These calculated values have been blurred a little, so none is exact

Q: What does approximate HSE06 give for a complex of Lu at a Hf site and a S atom occupying an O site in monoclinic HfO2 (remark: a level of Lu_Hf–S_O may be missing)?
A: The binding energy (positive if they attract) (Lu_Hf(-1) + S_O(+2) → Lu_Hf–S_O(+1)) is 0.81 eV.

Q: What does approximate HSE06 give for the P_C-H_i pair in 4H-SiC?
A: The depth of the +2/0 level below the CBM is 1.25 eV.

Task: estimate the approximate HSE06 result for a Si_Al substitution next to substitutional Y on the Al sublattice in wurtzite AlN.
Answer: equilibrium binding energy at the valence band's top -0.09 eV

Q: What does approximate r2SCAN give for the Pd interstitial [0] in monoclinic ZrO2?
A: The rate-limiting migration barrier (within the (1 0 0) plane) is 2.65 eV.

Task: estimate the approximate HSE06 result for a C_N substitution paired with carbon substituting for nitrogen in wurtzite GaN.
Answer: binding energy (positive if they attract) (Fermi level at mid-gap) -0.19 eV

Task: estimate the approximate HSE06 result for Al on Ga's site next to Mg on Ga's site in β-Ga2O3.
Answer: +1/0 thermodynamic level (from VBM) 0.56 eV